{"formula": "Ag3TaSe4", "sg": "P21", "case": "antisite Ta on the Ag sublattice (Ta(Ag))", "xc": "ML-DD-RSH-CAM", "remark": "further charges may be stable", "(0/1-) level relative to the valence band maximum [eV]": 2.29}
{"formula": "Sr3ScP3", "sg": "Pnma", "case": "P-site vacancy (V(P))", "xc": "ML-DD-RSH-CAM", "remark": "further charges may be stable", "(0/1-) level relative to the valence band maximum [eV]": 2.21}
{"formula": "CsLiHfF6", "sg": "P-31c", "case": "Ge substituting for Li (Ge(Li))", "xc": "ML-HSE06", "remark": "further charges may be stable", "(0/1-) level relative to the valence band maximum [eV]": 7.07}
{"formula": "Cs4CdAs2", "sg": "R-3m", "case": "As interstitial (As(i))", "xc": "ML-DD-RSH-CAM", "remark": "further charges may be stable", "(0/1-) level relative to the valence band maximum [eV]": 1.41}
{"formula": "Mg2SnSiP4", "sg": "I-4", "case": "C on P's site", "xc": "ML-r2SCAN with HSE06 band edges", "remark": "further charges may be stable", "(0/1-) level relative to the valence band maximum [eV]": 0.38}
{"formula": "MgSi6N8", "sg": "Imm2", "case": "N-site vacancy (V(N))", "xc": "ML-r2SCAN with HSE06 band edges", "remark": "further charges may be stable", "(0/1-) level relative to the valence band maximum [eV]": 3.80}
{"formula": "Cd2SnSiAs4", "sg": "I-4", "case": "Al on Si's site", "xc": "ML-r2SCAN+rVV10 with HSE06 band edges", "remark": "further charges may be stable", "(0/1-) level relative to the valence band maximum [eV]": 0.01}
{"formula": "BaMg3ZrN4", "sg": "Cm", "case": "Y on Mg's site", "xc": "ML-r2SCAN with HSE06 band edges", "remark": "further charges may be stable", "(0/1-) level relative to the valence band maximum [eV]": 3.09}
{"formula": "Ca2Mg2GeSi", "sg": "P4mm", "case": "interstitial H", "xc": "ML-HSE06", "remark": "further charges may be stable", "(0/1-) level relative to the valence band maximum [eV]": 0.21}
{"formula": "CuGa2SbS2", "sg": "I-4m2", "case": "F on S's site", "xc": "ML-HSE06", "remark": "further charges may be stable", "(0/1-) level relative to the valence band maximum [eV]": 0.57}
{"formula": "SrO", "sg": "P63/mmc", "case": "Fe on O's site", "xc": "ML-HSE06", "remark": "further charges may be stable", "(0/1-) level relative to the valence band maximum [eV]": 3.56}
{"formula": "HgGeTe2", "sg": "Pnma", "case": "Ge-site vacancy (V(Ge))", "xc": "ML-HSE06", "remark": "further charges may be stable", "(0/1-) level relative to the valence band maximum [eV]": 0.07}
{"formula": "MgGeO3", "sg": "Cmcm", "case": "Al substituting for Ge (Al(Ge))", "xc": "ML-HSE06", "remark": "further charges may be stable", "(0/1-) level relative to the valence band maximum [eV]": 0.84}
{"formula": "AgCd2GaSe4", "sg": "I-42m", "case": "N substituting for Se (N(Se))", "xc": "ML-DD-RSH-CAM", "remark": "further charges may be stable", "(0/1-) level relative to the valence band maximum [eV]": 0.55}
{"formula": "Cd4TeS3", "sg": "Pmn21", "case": "Li on Cd's site", "xc": "ML-r2SCAN+rVV10 with HSE06 band edges", "remark": "further charges may be stable", "(0/1-) level relative to the valence band maximum [eV]": 0.22}
{"formula": "MgSb2O6", "sg": "P42/mnm", "case": "Li on Mg's site", "xc": "ML-DD-RSH-CAM", "remark": "further charges may be stable", "(0/1-) level relative to the valence band maximum [eV]": 1.81}
{"formula": "sinoite (Si2ON2)", "case": "antisite N on the Si sublattice (N(Si))", "xc": "ML-r2SCAN with HSE06 band edges", "remark": "further charges may be stable", "(0/1-) level relative to the valence band maximum [eV]": 3.09}
{"formula": "Ga2GeSe", "sg": "I-42d", "case": "antisite Se on the Ga sublattice (Se(Ga))", "xc": "ML-HSE06", "remark": "further charges may be stable", "(0/1-) level relative to the valence band maximum [eV]": 0.51}
{"formula": "RbCuZrSe3", "sg": "P21/m", "case": "Cu-site vacancy (V(Cu))", "xc": "ML-HSE06", "remark": "further charges may be stable", "(0/1-) level relative to the valence band maximum [eV]": 0.08}
{"formula": "AuCl", "sg": "I41/amd", "case": "Cl-site vacancy (V(Cl))", "xc": "ML-HSE06", "remark": "further charges may be stable", "(0/1-) level relative to the valence band maximum [eV]": 1.01}
{"formula": "K2TiO3", "sg": "Cmcm", "case": "Al on Ti's site", "xc": "ML-HSE06", "remark": "further charges may be stable", "(0/1-) level relative to the valence band maximum [eV]": 1.40}
{"formula": "YSn4HgAsS7", "sg": "R3m", "case": "As-site vacancy (V(As))", "xc": "ML-DD-RSH-CAM", "remark": "further charges may be stable", "(0/1-) level relative to the valence band maximum [eV]": 0.26}
{"formula": "Zr3SnO8", "sg": "P2", "case": "Al substituting for Sn (Al(Sn))", "xc": "ML-r2SCAN with HSE06 band edges", "remark": "further charges may be stable", "(0/1-) level relative to the valence band maximum [eV]": 1.34}
{"formula": "Ca2SiS4", "sg": "Pnma", "case": "Cl substituting for S (Cl(S))", "xc": "ML-r2SCAN with HSE06 band edges", "remark": "further charges may be stable", "(0/1-) level relative to the valence band maximum [eV]": 3.13}